Estimated by a model fitted to DFT

With surrogate HSE, we obtain for a nearest-neighbor La_In–C_P pair in InP an association energy for C_P^{-} + La_In^{0} + h⁺ → (C_P-La_In)^{0} (energy released on pairing) of 0.28 eV.
With estimated HSE, we obtain for a nearest-neighbor P_Hf–Al_Hf pair in monoclinic HfO2 (remark: shallow levels aren't counted) a transition level (2-/4-) above E_v of 5.24 eV.
Calculations on a nearest-neighbor Zn_Al–Fe_Al pair in sapphire (Al2O3) with surrogate HSE (remark: shallow levels aren't counted) yield a double donor level (2+/+) above E_v of 0.2 eV.
Calculations on a nearest-neighbor O_As–O_As pair in cubic BAs with ML-estimated HSE (remark: shallow levels aren't counted) yield a double acceptor level (-/2-) above E_v of 1.82 eV.
With surrogate HSE, we obtain for a nearest-neighbor Nb_La–Hf_Al pair in rhombohedral LaAlO3 an association energy for Hf_Al^{+} + Nb_La^{2+} → (Hf_Al-Nb_La)^{3+} (energy released on pairing) of 0.03 eV.
Calculations on Na on Ga's site next to P on Ga's site in wurtzite GaN [P63mc] with ML-predicted HSE yield an association energy for p-type limit, E_F = E_v (energy released on pairing) of 0.87 eV.
Calculations on In migration by the interstitial mechanism in CdTe [F-43m] (zinc-blende, charge +1) with ML-estimated r²SCAN yield a migration barrier of 0.87 eV.
With surrogate HSE, we obtain for a nearest-neighbor Fe_Si–Ba_Si pair in alpha-quartz SiO2 [P3221, #154] an association energy for Ba_Si^{+} + Fe_Si^{+} → (Ba_Si-Fe_Si)^{2+} (energy released on pairing) of 1.05 eV.
With estimated HSE, we obtain for Re on Zn's site next to Y on Ga's site in InGaZnO4 [P2/m] (an ordered alloy) (remark: shallow levels aren't counted) a transition level (4+/3+) above E_v of 0.94 eV.
With ML-r²SCAN, we obtain for Fe interstitial migration in SnO2 [P42/mnm, #136] (rutile, q = +2) a migration barrier of 0.64 eV.
Calculations on a nearest-neighbor Ti_Si–F_N pair in sinoite (Si2N2O) with estimated HSE yield an association energy for F_N^{2+} + Ti_Si^{0} → (F_N-Ti_Si)^{2+} (energy released on pairing) of 0.62 eV.
With ML-estimated HSE, we obtain for a nearest-neighbor Ta_Zn–Ni_Zn pair in ZnTe an association energy for E_F = E_v + E_g/2 (energy released on pairing) of 0.35 eV.
With estimated HSE, we obtain for a nearest-neighbor N_i–Hf_In pair in CuAu-I ordered In0.5Ga0.5As (ordered alloy structure) an association energy for Hf_In^{+} + N_i^{0} → (Hf_In-N_i)^{+} (energy released on pairing) of 0.5 eV.
With ML-estimated HSE, we obtain for a nearest-neighbor Ta_Al–Sn_Al pair in AlN (remark: shallow levels aren't counted) a double donor level (2+/+) above E_v of 3.27 eV.
Calculations on a nearest-neighbor v_P–F_P pair in GaP with surrogate HSE (remark: shallow levels aren't counted) yield a triple donor level (3+/2+) above E_v of 0.39 eV.
With ML-HSE, we obtain for Li on Ga's site next to Se on O's site in β-Ga2O3 [C2/m] an association energy for neutral defects (energy released on pairing) of 2.68 eV.
Calculations on a nearest-neighbor Ni_C–As_Si pair in 4H-SiC [P63mc, #186] with ML-HSE (remark: shallow levels aren't counted) yield a donor level (+/0) above E_v of 1.41 eV.
With ML-HSE, we obtain for C on Zr's site next to interstitial O in monoclinic ZrO2 [P21/c] an association energy for C_Zr^{0} + O_i^{0} → (C_Zr-O_i)^{0} (energy released on pairing) of 0.8 eV.
With ML-estimated HSE, we obtain for Al on Cu's site next to F on O's site in Cu2O [Pn-3m] an association energy for Al_Cu^{+} + F_O^{0} → (Al_Cu-F_O)^{+} (energy released on pairing) of 1.31 eV.
Calculations on S on F's site next to a vacancy of F in CaF2 [Fm-3m] with ML-estimated HSE (remark: shallow levels aren't counted) yield a double acceptor level (-/2-) above E_v of 9.18 eV.
With estimated HSE, we obtain for Mg on In's site next to interstitial K in bixbyite In2O3 [Ia-3] an association energy for Mg_In^{0} + K_i^{+} → (Mg_In-K_i)^{+} (energy released on pairing) of 0.34 eV.
Calculations on a nearest-neighbor N_i–Li_Y pair in cubic Y2O3 [Ia-3, #206] with estimated HSE (remark: shallow levels aren't counted) yield a transition level (3-/4-) above E_v of 4.93 eV.
Calculations on a nearest-neighbor Na_Ti–Cl_O pair in rutile TiO2 with surrogate HSE yield an association energy for Cl_O^{3+} + Na_Ti^{-} → (Cl_O-Na_Ti)^{2+} (energy released on pairing) of 0.8 eV.
With ML-r²SCAN, we obtain for O interstitial migration in Al a migration barrier of 0.96 eV.
With ML-predicted HSE, we obtain for a nearest-neighbor Cu_i–C_Hf pair in ordered Hf0.5Zr0.5O2 [Pc, #7] (ordered alloy structure) an association energy for C_Hf^{2+} + Cu_i^{2+} → (C_Hf-Cu_i)^{4+} (energy released on pairing) of 1.12 eV.
Calculations on Lu interstitial migration in Si3N4 [P63/m, #176] (β-phase, q = +1) with estimated r²SCAN yield a migration barrier of 0.47 eV.
Calculations on N on Ge's site next to interstitial F in zinc-blende SiGe [F-43m] (an ordered alloy) with surrogate HSE (remark: shallow levels aren't counted) yield a transition level (0/2-) below E_c of 0.02 eV.
With ML-predicted HSE, we obtain for a nearest-neighbor Cr_i–Sr_B pair in hexagonal BN an association energy for Sr_B^{-} + Cr_i^{0} → (Sr_B-Cr_i)^{-} (energy released on pairing) of 2.43 eV.
Calculations on Fe on Mo's site next to Se on S's site in 2H-MoS2 [P63/mmc] with ML-predicted HSE yield an association energy for p-type limit, E_F = E_v (energy released on pairing) of -0.05 eV.
With surrogate HSE, we obtain for Mg on Ga's site next to Zr on Ga's site in zinc-blende GaAs [F-43m] an association energy for Mg_Ga^{-} + Zr_Ga^{+} → (Mg_Ga-Zr_Ga)^{0} (energy released on pairing) of 0.3 eV.
Calculations on Hf on Mg's site next to Li on Mg's site in MgO [Fm-3m] with estimated HSE yield an association energy for Hf_Mg^{+} + Li_Mg^{-} → (Hf_Mg-Li_Mg)^{0} (energy released on pairing) of 0.59 eV.
Calculations on a nearest-neighbor Li_i–C_i pair in C [Fd-3m, #227] with ML-HSE (remark: shallow levels aren't counted) yield a donor level (+/0) below E_c of 3.15 eV.